Approximate values: calculated results with some random noise added.

In the case of B in a void of the film (site 2, with 3 Hf and 5 Si as neighbours) at a contact of amorphous Hf0.50Si0.50 on Si, sample 3, the shift in the Schottky barrier for electrons from approximate HSE06 (VASP, unrelaxed, k points: 4, spin orbit: False) is 0.05 eV.
Note that the approximate r²SCAN+rVV10 with HSE06 band edges conduction band offset of ScOBr with respect to In2Se3-tet for the 2D heterostructure ScOBr/In2Se3-tet is about 0.37 eV.
For the 2D heterostructure In2Se3-tet/Bi2Te3 (remark: this method failed a lab check: barrier for holes), we find the approximate r²SCAN+rVV10 with HSE06 band edges valence band offset of Bi2Te3 with respect to In2Se3-tet to be about 0.23 eV.
If you need the maximum saddle-point energy of jumps in which the solute moves for the aluminum–vacancy pair moving on the silicon sublattice in 3C-carborundum (F-43m, #216, 1- charge state) (remark: The program warned of excitonic_instability at the lowest form or on the highest hop, so an electronic state may not be the lowest; At the highest saddle the closed shell isn't the lowest electronic state; If the spin changes on the way, to 2 unpaired electrons, the barrier in r2SCAN could be as low as 4.79 eV; If the spin changes on the way, to 2 unpaired electrons, the barrier in HSE06 could be as low as 5.42 eV), approximate DFT (r2SCAN) gives 4.40 eV.
In the case of a fluorine–sodium defect pair (FO–NaZn) in B4 zinc monoxide (remark: a level of Na_Zn may be missing), the complex binding energy (positive if bound) for neutral defects from approximate hybrid DFT (HSE06) is 3.7 eV.
Density functional theory with approximate PBE0 puts the complex binding energy (positive if bound) for N_O⁰ + H_i⁺ ⇌ (N_O-H_i)⁺ for a nitrogen–hydrogen defect pair (N_O–H_i) in α-quartz silicon(IV) oxide (P3221, #154) at 1.0 eV.
Note on a beryllium–vacancy defect pair (BeB–VN) in hexagonal boron nitride: (2-/-) charge transition level above the VBM with approximate hybrid DFT (HSE06) is 5.4 eV.
The value we adopt for the approximate hybrid DFT (HSE06) interface segregation energy with respect to a bulk-like site in GaN of Sn incorporated on Al or Ga sites at the AlN/GaN(0001) heterojunction interface (2.85×10¹⁴ per cm²) is about 0.08 eV.
For a WS2(0001) [P63/mmc]/PbS(111) [Fm-3m] heterostructure, the conduction band offset of WS2 with respect to PbS at the approximate r²SCAN+rVV10 with HSE06 band edges level of theory is 0.1 eV.
Within approximate r²SCAN (VASP, relaxed, force limit: 0.01), the shift in the Schottky barrier for electrons for the B-doped a-Zr0.50Si0.50/Si contact (sample 1, dopant on Si site 3 in plane 3, with 4 Si neighbors) comes to about 0.52 eV.
For a Nd2O2S(0001) [P-3m1]/CdS(10-10) [P63mc] heterostructure (remark: 4f levels left out), we find the approximate r²SCAN+rVV10 with HSE06 band edges conduction band offset of Nd2O2S with respect to CdS to be 1.41 eV.
For a Σ17(410) grain boundary in Ir, second form, with S in hole 1 and N for its roomy atom, in a 2-fold cell, the segregation energy per point defect at the approximate r²SCAN (VASP, on a learned potential's structure, cutoff ev: 450, mesh ang: 24) level of theory is -1.50 eV.
